Output of a DFT surrogate for known or invented materials:

| formula | system | method | solution energy E_sol (elemental solute reference) [eV] |
|---|---|---|---|
| bcc titanium | dilute Al impurity | ML-DFT (r2SCAN) | -1.02 |
| face-centered cubic aluminum | dilute Ba impurity | ML-DFT (r2SCAN) | 3.25 |